{"compound": "Ti3PdMg", "space_group": "Cmcm", "method": "ML-r2SCAN meta-GGA", "plasma frequency [eV]": 2.68}